1. I in Au at 450 K: ML-r²SCAN free energy of grain boundary segregation -0.74 eV
2. Si dissolved in Ni at 400 K: ML-r²SCAN free energy of grain boundary segregation -0.43 eV
3. Ga dissolved in Ag at 700 K: ML-r²SCAN free energy of grain boundary segregation -0.19 eV
4. I in W at 650 K: ML-r²SCAN free energy of grain boundary segregation -2.36 eV
5. N in Rh at 500 K: ML-r²SCAN free energy of grain boundary segregation -0.93 eV
6. Br dissolved in Cu at 750 K: ML-r²SCAN free energy of grain boundary segregation -1.11 eV
7. Ba dissolved in Ag at 500 K: ML-r²SCAN free energy of grain boundary segregation -1.41 eV
8. Be dissolved in Au at 900 K: ML-r²SCAN free energy of grain boundary segregation -0.51 eV
9. Zr dissolved in Ag at 600 K: ML-r²SCAN free energy of grain boundary segregation -0.14 eV
10. K dissolved in Ta at 600 K: ML-r²SCAN free energy of grain boundary segregation -1.77 eV
11. H dissolved in Rh at 400 K: ML-r²SCAN free energy of grain boundary segregation -0.41 eV
12. Na dissolved in Ta at 900 K: ML-r²SCAN free energy of grain boundary segregation -0.99 eV